Values estimated by a neural network (not first-principles results):

Calculations on a Ti3Pt5/GaAs (001) Schottky junction with ML-r2SCAN with HSE06 band edges (remark: this method failed a lab check) yield a hole Schottky barrier of 0.66 eV.
With ML-r2SCAN with HSE06 band edges, we obtain for GdSi on β-Ga2O3(001) (remark: this method failed a lab check; 4f levels left out) a hole Schottky barrier of 4.41 eV.
Calculations on a Ti2N/Ga2AsP (001) Schottky junction with ML-r2SCAN with HSE06 band edges (remark: this method failed a lab check) yield a hole Schottky barrier of 0.83 eV.
With ML-r2SCAN with HSE06 band edges, we obtain for a PdGa5/AlGaSb2 (001) Schottky junction (remark: this method failed a lab check) a hole Schottky barrier of 0.31 eV.
Calculations on a LaH2/AlGaN2 (000-1) Schottky junction with ML-r2SCAN with HSE06 band edges (remark: this method failed a lab check) yield a hole Schottky barrier of 2.27 eV.
Calculations on a NbGe2/SiGe (001) Schottky junction with ML-r2SCAN with HSE06 band edges (remark: this method failed a lab check) yield a hole Schottky barrier of 0.35 eV.
Calculations on a TaS2/AlGaN2 (10-10) Schottky junction with ML-r2SCAN with HSE06 band edges (remark: this method failed a lab check) yield a hole Schottky barrier of 2.22 eV.
Calculations on a NiZn/Si (110) Schottky junction, with segregated La with ML-r2SCAN with HSE06 band edges (remark: this method failed a lab check) yield a hole Schottky barrier of 0.73 eV.
Calculations on a Nb3Au2/ZnO (0001) Schottky junction with ML-r2SCAN with HSE06 band edges (remark: this method failed a lab check) yield a hole Schottky barrier of 3.17 eV.
With ML-r2SCAN with HSE06 band edges, we obtain for a FeCo2Si/Si (110) Schottky junction (remark: this method failed a lab check) a hole Schottky barrier of 0.62 eV.
With ML-r2SCAN with HSE06 band edges, we obtain for a NbPtSi/SiGe (001) Schottky junction (remark: this method failed a lab check) a hole Schottky barrier of 0.28 eV.
With ML-r2SCAN with HSE06 band edges, we obtain for a Ni2B/3C-SiC (001) Schottky junction (remark: this method failed a lab check) a hole Schottky barrier of 1.57 eV.